Estimates, from a fitted model

Columns: ML-estimated lattice constant a [nm]; ML-estimated incompressibility [GPa]; ML-estimated CTE [10⁻⁶/K]; ML-estimated thermal conductivity [W m⁻¹ K⁻¹]; ML-estimated indentation hardness [GPa]
P42/mnm Fe2MoO6 0.4509 199 8.5 6.7 7.6
potassium thallium oxide KTlO2 (R-3m, No. 166) 0.3516 84 16.0 3.2 2.3
Cs-Mg-Bi compound CsMgBi (P4/nmm, No. 129) 0.4984 18.4 24.0 1.9 1.3
TbFeNO (P4/nmm, No. 129) 0.3708 137 10.8 6.1 7.7
P4/nmm Ho10Au20Ni9 0.4751 125 13.7 25 3.2
zinc cobalt sulfide Zn0.4Co0.6S (P6_3mc, No. 186) 0.3818 72 9.9 4.9 2.9
LaCu3(OH)6Cl3 (P-3m1, No. 164) 0.704 45.5 13.2 2.1 2.9
TeSbNi (F-43m, No. 216) 0.649 86 12.6 25 4.9
BrCSb (R3m, No. 160) 0.868 12.2 24.5 3.2 2.0
Cu0.01Ni0.35As0.98Pd0.65SeS0.01 (Pa-3, No. 205) 0.645 98 12.3 11 5.4
Be3Fe4Ge3SO12 (P-43n, No. 218) 0.864 124 4.6 4.2 7.0
cesium gadolinium oxide CsGdO2 (R-3m, No. 166) 0.3635 77 14.2 2.2 3.6
titanium niobium tantalum oxide TiNbTaO3 (Fm-3m, No. 225) 0.5223 221 7.0 11 13
Tl2PbN2Cl2O6 (I4_1/amd, No. 141) 0.758 25.0 29.3 0.63 0.54
P63mc Rb2MnBr6 0.953 14.6 36.6 0.59 0.74
P4/mbm Zr2Ni2Sb 0.733 137 11.1 12 8
zirconium tantalum carbide Zr3Ta3C5 (P6_3/mmc, No. 194) 0.3359 237 6.2 28 16
I4/mmm CeSi2Os2 0.4143 153 8.6 17 10
magnesium nickel nitride Mg2NiN2 (I-42d, No. 122) 0.3332 112 14.0 9 7.3
Pm-3n Ba8Cu5.23Si6.43Ge33.48N0.2Sn0.48 1.121 66 13.4 7.2 4.7
aluminum carbide Al8C5 (R3m, No. 160) 0.3320 167 8.0 18 11
erbium copper phosphide ErCuP2 (P4/nmm, No. 129) 0.3746 110 12.9 24 4.5
K3Ta3Ge2O13 (P-62m, No. 189) 0.977 111 6.7 1.9 7.3
Ag-Co compound Ag0.8Co0.2 (Fm-3m, No. 225) 0.4999 107 18.1 53 1.9